Surrogate-model predictions

## monoclinic HfO2 (P21/c), nearest-neighbour pair of Mg on the Hf sublattice and an interstitial Mn atom
ML-HSE06 results
remark: shallow levels aren't counted
transition level above valence band (-2/-3): 5.05 eV

## 3C-SiC, Cu_i interstitial paired with interstitial nitrogen
ML-estimated HSE06 results
pair binding energy (Cu_i(+1) + N_i(-1) → Cu_i–N_i(0)): 1.75 eV